Rough figures, taken from calculations and perturbed at random

Q: What does approximate HSE06 give for an extra, interstitial H atom beside C in place of one O atom in polar orthorhombic HfO2 (remark: the host may rearrange around C_O–H_i(+7); C_O–H_i(+7) may not be converged; the host may rearrange around C_O(+6); C_O(+6) may not be converged)?
A: The binding energy (positive if they attract) (Fermi level at the host's own trapped hole's level) is -1.39 eV.

Q: What does approximate HSE06 give for the nearest-neighbour pair of W on the Hf sublattice and the V_O defect in Hf0.5Zr0.5O2 in hafnia's polar orthorhombic form, with Hf and Zr in alternate (001) planes?
A: The +2/+1 level, VBM-referenced is 3.42 eV.

Task: estimate the approximate HSE06 result for the Si_Al-V_O pair in theta-Al2O3.
Answer: +1/0 charge-state transition energy above the VBM 5.27 eV

Task: estimate the approximate HSE06 result for H migration by the interstitial mechanism in SiO2 (space group P3221) (α-quartz, charge +1).
Answer: long-range migration barrier (along [0 0 1]) 0.37 eV

Task: estimate the approximate HSE06 result for As substituting for N paired with Be in place of one Ga atom in wurtzite GaN (remark: As_N–Be_Ga can rearrange into a lower defect).
Answer: energy released by the reaction As_N(+1) + Be_Ga(0) + h⁺ → As_N–Be_Ga(+2) 2.48 eV

Task: estimate the approximate r2SCAN result for interstitially diffusing Ag in the +1 charge state in Si (space group Fd-3m) (diamond-cubic).
Answer: migration energy (in all three dimensions) 0.5 eV

Task: estimate the approximate r2SCAN result for Ru on interstitial sites with charge +2 in SiC (space group P63mc) (4H).
Answer: migration enthalpy (within the (0 0 1) plane) 3.67 eV

Q: What does approximate HSE06 give for C on O's site next to Y on Zr's site in monoclinic ZrO2?
A: The ε(+2/0) − E_V is 3.11 eV.

Task: estimate the approximate HSE06 result for a H interstitial next to an extra, interstitial H atom in wurtzite BeO.
Answer: energy gain upon H_i(+1) + H_i(+1) → H_i–H_i(+2) -0.66 eV

Q: What does approximate HSE06 give for the C-on-S substitution as a nearest neighbour of Re substituting for W in 2H-WS2 (space group P63/mmc) (remark: at or just beyond a band edge in HSE06)?
A: The +1/0 charge-state transition energy above the VBM is 0.29 eV.

Q: What does approximate HSE06 give for a nearest-neighbor pair of a vacant O site and Si substituting for La in hexagonal La2O3?
A: The E(-1/-2) − E_VBM is 4.6 eV.

Q: What does approximate HSE06 give for a complex of Hf at a Si site and a P atom occupying a Si site in β-Si3N4?
A: The +1/-1 charge-state transition energy above the VBM is 3.86 eV.